Task: estimate the ML-DFT (r2SCAN) result for YCuSi2 [P4/nmm].
Answer: electron-phonon resistivity at 300 K 24.6 uOhm cm

Q: What does ML-DFT (r2SCAN) give for Ir2Al2P [Amm2]?
A: The electron-phonon resistivity at 300 K is 28.2 uOhm cm.

Q: What does ML-DFT (r2SCAN) give for Ca3Tc [P-3m1]?
A: The electron-phonon resistivity at 300 K is 37.6 uOhm cm.

Task: estimate the ML-DFT (r2SCAN) result for DyIrGe [P63mc].
Answer: electron-phonon resistivity at 300 K 57 uOhm cm